Machine-learning estimates, not calculations

Crystal & Symmetry & Case & Method & Migration barrier [eV] \\
\hline
SiC & F-43m & vanadium migration by the interstitial mechanism, 3C, charge +1 & ML-estimated HSE06 hybrid DFT & 2.86 \\
polar orthorhombic HfO$_{2}$ & #29 & migration of the $\mathrm{N_{O}}$–$\mathrm{V_{O}}$ pair, charge state +1 & ML-predicted HSE06 hybrid DFT & 1.35 \\
rutile GeO$_{2}$ & #136 & interstitial Be ($\mathrm{Be_{i}}$) diffusion, charge state +2 & ML-predicted r2SCAN meta-GGA & 0.63 \\